Surrogate-model predictions

zinc(II) selenide, migration of the Te_Se–V_Se pair, neutral charge state
functional: ML-estimated r²SCAN
migration barrier: 2.4 eV

zirconium oxide (space group P21/c), W_i migration, monoclinic, 3+ charge state
functional: ML-r²SCAN
migration barrier: 2.64 eV

HfO2 (space group Pca21), Ba migration by the vacancy mechanism, polar orthorhombic, on Hf's site, paired with a vacancy of Hf, charge -6
functional: ML-estimated r²SCAN
migration barrier: 3 eV

4H-silicon carbide (space group P63mc), La-for-Si substitution complexed with a Sc-for-Si substitution
functional: estimated HSE
remark: shallow levels aren't counted
transition level above valence band (0/-1): 0.88 eV

zinc-blende GaSb (space group F-43m), Te on Sb's site next to interstitial C
functional: surrogate HSE
binding energy (positive if they attract) (Fermi level at mid-gap): 0.4 eV

zinc-blende GaP (space group F-43m), Nb on Ga's site next to Se on P's site
functional: ML-predicted HSE
binding energy (positive if they attract) (Nb_Ga(+1) + Se_P(+1) → Nb_Ga–Se_P(+2)): -0.22 eV

ordered Hf0.5Zr0.5O2 (space group Pc), O vacancy complexed with interstitial Be, compositionally ordered alloy
functional: ML-predicted HSE
remark: shallow levels aren't counted
transition level below conduction band (+2/0): 1.13 eV

aluminum nitride, C-for-Al substitution complexed with interstitial Ni
functional: surrogate HSE
remark: shallow levels aren't counted
transition level above valence band (+1/-1): 3.81 eV

alpha-quartz silicon dioxide (space group P3221), interstitial C complexed with the Si self-interstitial
functional: ML-HSE
binding energy (positive if they attract) (Fermi level at the valence band's top): -3.04 eV

gallium(III) nitride, interstitial F complexed with interstitial K
functional: estimated HSE
binding energy (positive if they attract) (between neutral defects): 3.39 eV

silicon, interstitial Co complexed with interstitial Fe
functional: ML-predicted HSE
remark: shallow levels aren't counted
transition level above valence band (+2/+1): 0.27 eV

YOF (space group R-3m), N migration by the interstitial mechanism, rhombohedral, charge +1
functional: ML-predicted HSE
migration barrier: 1.64 eV

zinc-blende Si0.5Ge0.5, F-for-Ge substitution complexed with interstitial N, compositionally ordered alloy
functional: estimated HSE
remark: shallow levels aren't counted
transition level above valence band (+2/+1): 0.23 eV

corundum (aluminium oxide), Si-for-Al substitution complexed with interstitial C
functional: ML-HSE
remark: shallow levels aren't counted
transition level above valence band (-1/-2): 6.78 eV

hafnium orthosilicate (space group I41/amd), C-for-O substitution complexed with interstitial Be
functional: ML-predicted HSE
remark: shallow levels aren't counted
transition level above valence band (0/-2): 6.46 eV

Si2N2O (space group Cmc21), La on Si's site next to O on Si's site
functional: estimated HSE
binding energy (positive if they attract) (Fermi level at the valence band's top): 1.02 eV